# Properties predicted by machine learning for possibly hypothetical materials (not simulated directly)

Mg$_2$Ga$_3$CrTe$_8$ in R$\bar{3}$m, no. 166
functional: ML-r2SCAN shifted to the HSE06 gap
long-wavelength birefringence: 0.104

TlVGeO6 in P-1
functional: ML-r2SCAN+U shifted to the HSE06 gap
zero-frequency electronic refractive index: 2.26

AgSeS in R3m, no. 160
functional: ML-r2SCAN meta-GGA
VLT (10 nm film): 77.7 %

Nd$_2$GaMoNO$_6$ in P$\bar{1}$, no. 2, at T = 300 K
functional: ML-r2SCAN meta-GGA
heat-capacity-weighted anharmonic phonon linewidth as a percentage of frequency: 2.84

Au(ZnF$_2$)$_2$(PF$_6$) in I4/mcm, no. 140
functional: ML-r2SCAN + spin-orbit coupling
valence-band spin-splitting coefficient α: 0.0000 eV Å

PuVZn2In6Fe3O20 in P-62m
functional: ML-r2SCAN+U+rVV10 shifted to the HSE06 gap
reciprocal dispersive power: 17.9

Nb$_6$Mo$_5$Al in Immm, no. 71
functional: ML-r2SCAN meta-GGA
remark: probably metallic, and in good metals electrons carry most of the heat
minimum lattice thermal conductivity κ$_{min}$: 1.03 W m⁻¹ K⁻¹

Sc$_{12}$Ga$_2$Mo$_3$Pb$_9$O$_{39}$ in P$\bar{3}$m1, no. 164
functional: ML-r2SCAN meta-GGA
integrated intensity of the strongest infrared absorption band: 6922 km/mol

ScIrAu$_3$ in Pm$\bar{3}$m, no. 221
functional: ML-r2SCAN meta-GGA
interband imaginary permittivity ε″ at 1.5 eV: 22.9

CaIn$_2$ in Imma, no. 74
functional: ML-r2SCAN meta-GGA
imaginary part of the relative permittivity at 633 nm: 30.3

La4Zn8Cu2Si3B3 in P-4m2
functional: ML-r2SCAN meta-GGA
reflectivity at the dip wavelength: 51.3 %

Mn$_3$WRh$_{12}$ in P4/mmm, no. 123
functional: ML-r2SCAN meta-GGA
product of resistivity and electron mean free path along the most favourable axis: 8.6 ×10⁻¹⁶ Ω m²

ZrAu$_2$Al in Fm$\bar{3}$m, no. 225
functional: ML-r2SCAN meta-GGA
predicted SOC-corrected band gap: 0.00 eV

NaCoMnWO$_6$ in R3m, no. 160
functional: ML-r2SCAN+U shifted to the HSE06 gap
long-wavelength birefringence: 0.083

K2Ca3Ti3O10 in C2/c
functional: ML-r2SCAN meta-GGA
vibrational free energy at 100 K: 60.3 meV atom⁻¹

Ti3GeO8 in I-42m
functional: ML-r2SCAN meta-GGA
minimum lattice thermal conductivity κ$_{min}$: 1.87 W m⁻¹ K⁻¹